Machine-learning estimates, not calculations

formula & theory & remark & W_sep [J/m2] \\
\hline
TaB₂ (0001) [P6/mmm]/KO (111) [Cmce] stack & ML-estimated r2SCAN+rVV10 & this method failed a lab check: work of separation & 0.75 \\
Nb₃Au (100) [Pm3̄n]/Sb (0001) [R3̄m] stack & ML-estimated r2SCAN+rVV10 & - & 2.21 \\
Mo₅Ge₃ (110) [I4/mcm]/ZrTe₂ (0001) [P3̄m1] stack & ML-estimated r2SCAN+rVV10 & - & 1.1 \\
CuMnAs (001) [P4/nmm]/Bi₂GeO₅ (100) [Cmc2₁] stack & ML-estimated r2SCAN+rVV10 & this method failed a lab check: work of separation & 1.61 \\
Al-terminated 211 MAX-structured Ta₂AlC (0001) covered by Sn (100) & ML-estimated r2SCAN+rVV10 & this method has passed no lab check, and failed one on pairs that react & 1.82 \\
P-3m1 HfTe2(0001) on Cc Cu2GeSe3(010) & ML-estimated r2SCAN+rVV10 & this method failed a lab check: work of separation & 0.24 \\
Zr₃AlN (010) [Cmcm]/TaC (100) [Fm3̄m] stack & ML-estimated r2SCAN+rVV10 & - & 3.44 \\
Ni (111) [Fm3̄m]/Cu (110) [Fm3̄m] stack & ML-estimated r2SCAN+rVV10 & - & 3.33 \\
Immm Rb2PtS2(013) on P-3m1 MgI2(0001) & ML-estimated r2SCAN+rVV10 & - & 0.34 \\
SrHg (110) [Pm3̄m]/K₂PtS₂ (011) [Immm] stack & ML-estimated r2SCAN+rVV10 & this method failed a lab check: work of separation & 0.54 \\
CoPt (100) [P4/mmm]/Sr₂NBr (101̄4) [R3̄m] stack & ML-estimated r2SCAN+rVV10 & this method failed a lab check: work of separation & 1.55 \\
Al (100) [Fm3̄m]/RbAgO (110) [I4/mmm] stack & ML-estimated r2SCAN+rVV10 & this method failed a lab check: work of separation & 1.09 \\
TmIn₃ (100) [Pm3̄m]/FeBO₃ (101̄4) [R3̄c] stack & ML-estimated r2SCAN+rVV10 & this method failed a lab check: work of separation & 1.74 \\
Cu (111) [Fm3̄m]/Y₆WO₁₂ (101̄1) [R3̄] stack & ML-estimated r2SCAN+rVV10 & this method failed a lab check: work of separation & 1.21 \\
In (001) [I4/mmm]/HoRh (111) [Pm3̄m] stack & ML-estimated r2SCAN+rVV10 & - & 2.72 \\
PdCoO₂ (0001) [R3̄m]/Ni₂Ge (100) [Pnma] stack & ML-estimated r2SCAN+rVV10 & - & 4.12 \\
WSi₂ (110) [I4/mmm]/K₂MgH₄ (001) [I4/mmm] stack & ML-estimated r2SCAN+rVV10 & this method failed a lab check: work of separation & 1.12 \\
Sb (0001) [R3̄m]/ThRh₃ (111) [Pm3̄m] stack & ML-estimated r2SCAN+rVV10 & - & 2.32 \\
thortveitite-structured Y₂Si₂O₇ (111) covered by Al (001) & ML-estimated r2SCAN+rVV10 & this method failed a lab check: a work of adhesion's change between two substrates & 0.9 \\
SrIn₂P₂ (0001) [P6₃/mmc]/BeS (111)B [F4̄3m] stack & ML-estimated r2SCAN+rVV10 & - & 0.93 \\
Ni₂Si (100) [Pnma]/SnSe (100) [Pnma] stack & ML-estimated r2SCAN+rVV10 & this method failed a lab check: work of separation & 1.46 \\
Hf₃Al₃C₅ (0001) [P6₃/mmc]/PrScO₃ (100) [Pnma] stack & ML-estimated r2SCAN+rVV10 & this method failed a lab check: work of separation & 2.2 \\
rock salt-structured MgO (001) covered by RuAl (110) & ML-estimated r2SCAN+rVV10 & this method failed a lab check: a work of adhesion's change between two substrates & 0.95 \\
Ti₅Se₄ (110) [I4/m]/TaS₂ (0001) [P6₃/mmc] stack & ML-estimated r2SCAN+rVV10 & - & 1.15 \\
YGa₂ (0001) [P6/mmm]/YN (100) [Fm3̄m] stack & ML-estimated r2SCAN+rVV10 & this method failed a lab check: work of separation & 1.49 \\
P-421m BaTe3(001) on Cmc21 Bi2GeO5(100) & ML-estimated r2SCAN+rVV10 & - & 0.6 \\
MnPd (110) [P4/mmm]/Y₃Ge₄ (001) [Cmcm] stack & ML-estimated r2SCAN+rVV10 & - & 2.62 \\
PtAs₂ (100) [Pa3̄]/Ba₂BiSbO₆ (011̄2) [R3̄] stack & ML-estimated r2SCAN+rVV10 & - & 1.06 \\
BaSrTi₂O₆ (110) [I4mm] [perovskite (100)]/RuAl₂ (001) [Fddd] stack & ML-estimated r2SCAN+rVV10 & - & 1.55 \\
Pm-3m TiRe(110) on Pm-3m CsPbF3(100) & ML-estimated r2SCAN+rVV10 & this method failed a lab check: work of separation & 1.37 \\
Fm-3m Co(111) on F-43m CuI(110) & ML-estimated r2SCAN+rVV10 & this method failed a lab check: work of separation & 1.22 \\
P42/mnm GeO2(110) on F-43m CdS(110) & ML-estimated r2SCAN+rVV10 & - & 0.39 \\